* amorphous Si69Sr19Ta12 oxynitride with 36% N: an ML model of a learned potential density 3.8 g/cm³
* melt-quenched amorphous Si0.1As0.23Te0.11Se0.56: an ML model of a learned potential density 4.1 g/cm³
* melt-quenched amorphous Al0.69Si0.24Sc0.07O1.62: an ML model of a learned potential density 2.8 g/cm³
* melt-quenched amorphous Ge0.41Sb0.13Se0.46: an ML model of a learned potential density 4.9 g/cm³
* melt-quenched amorphous Si0.36Sc0.28Y0.21Al0.15O1.68: an ML model of a learned potential density 3.5 g/cm³
* amorphous Al68As32 oxide: an ML model of a learned potential density 3.3 g/cm³
* melt-quenched amorphous Si0.54Y0.19Sr0.16Ti0.11O1.745: an ML model of a learned potential density 3.4 g/cm³
* amorphous Si71Sc16Y13 oxide: an ML model of a learned potential density 2.8 g/cm³
* amorphous As48Al29Sr23 oxide: an ML model of a learned potential density 3.7 g/cm³
* melt-quenched amorphous Si0.5Ti0.39Y0.11O1.945: an ML model of a learned potential density 3.2 g/cm³
* melt-quenched amorphous silicon tantalum aluminum oxynitride (Ta/(Si+Ta+Al) = 0.15, Al/(Si+Ta+Al) = 0.07, N/(N+O) = 0.19): an ML model of a learned potential density 3.3 g/cm³
* amorphous Ge10Te84Se6: an ML model of a learned potential density 5.5 g/cm³
* melt-quenched amorphous Si0.48Sb0.13S0.39: an ML model of a learned potential density 2.8 g/cm³
* melt-quenched amorphous silicon niobium titanium oxynitride (Nb/(Si+Nb+Ti) = 0.37, Ti/(Si+Nb+Ti) = 0.08, N/(N+O) = 0.1): an ML model of a learned potential density 3.3 g/cm³
* melt-quenched amorphous Si0.13As0.35Te0.52: an ML model of a learned potential density 4.9 g/cm³
* amorphous Sr41Y28As22Ti9 oxide: an ML model of a learned potential density 4.4 g/cm³